UIr2Si2 (space group I4/mmm)
functional: ML-r²SCAN
R(633 nm): 52 %

orthorhombic Y2Rh5In (space group Cmce)
functional: ML-r²SCAN
R(633 nm): 58 %

NiRhSb4 (space group I41md)
functional: ML-r2SCAN+U
R(633 nm): 57 %

Sc3Co4Si9Ni8 (space group Pmmm)
functional: ML-r²SCAN
R(633 nm): 50 %

orthorhombic Nb6V4S9N2 (space group Pnma)
functional: ML-r²SCAN
R(633 nm): 48 %

HfFeNi (space group P4/nmm)
functional: ML-r²SCAN
R(633 nm): 57 %

orthorhombic Cu2ZrSn (space group Cmcm)
functional: ML-r²SCAN
R(633 nm): 53 %

tetragonal Mg2Pd4SnTe3 (space group P-4m2)
functional: ML-r²SCAN
R(633 nm): 42 %